Learned estimates of DFT results for real and hypothetical materials (not first-principles results):

Within ML-r²SCAN, Ga2FeSb3Au3 in No. 12 is found to have a shear modulus of 22.7 GPa.
Within ML-r²SCAN, PrCsP4O12 in No. 4 is found to have a shear modulus of 29.1 GPa.
Within ML-r²SCAN, Ir5Pt3 in No. 123 is found to have a shear modulus of 150 GPa.
Within ML-r²SCAN+rVV10, La9Ca3Ge4P2S6 in No. 160 is found to have a shear modulus of 38.0 GPa.
Ta6CN2 in No. 149 was studied in ML-r²SCAN, where its shear modulus equals 157 GPa.
Within ML-r²SCAN, CsCO2N6 in P21/c is found to have a shear modulus of 5.1 GPa.
Mn8InTi3 in No. 156 was studied in ML-r²SCAN, where its shear modulus equals 77 GPa.
Cd2Ge3O8 in No. 12 was studied in ML-r²SCAN+U, where its shear modulus equals 53 GPa.